compound, symmetry, system, functional, remark, result
orthorhombic sodium palladium carbide NaPd2C2, "Fddd, orthorhombic", -, ML-DFT (r2SCAN), -, predicted bandgap 0.00 eV
hexagonal CoMnSi2O6, "P6_3, hexagonal", -, ML-hybrid DFT (HSE06), -, ε∞ 3.15
rhombohedral Ca-La-Pt-Bi compound CaLaPt10Bi2, "R-3, rhombohedral", -, ML-DFT (r2SCAN), -, ħω_p 2.56 eV
bilayer RhBr3, -, -, ML-r2SCAN+rVV10, this method failed a lab check, work of separation 0.227 J/m^2
Ba2ZrTiO6, Fm-3m, N on O's site, ML-r2SCAN with HSE06 band edges, further charges may be stable, (+/0) CTL above the VBM 1.51 eV
amorphous Al0.5Ta0.5O1.71N0.19 on monolayer WSe2, -, -, ML-r2SCAN with hybrid band edges, a learned potential made the glass; this method failed a lab check, electron barrier height 0.57 eV
TiPt3/H-terminated diamond(001) stack, -, -, ML-DFT (r2SCAN), -, specific interfacial energy 2.00 J/m^2
K(110) on ZrO2(001) (tetragonal zirconia structure), -, -, ML-r2SCAN+rVV10 with HSE06 band edges, -, n-SBH 0.46 eV